{"compound": "Sr2Cd2Ru3O10", "space_group": "P4/nmm", "method": "ML-r²SCAN", "estimated E_g [eV]": 0.00}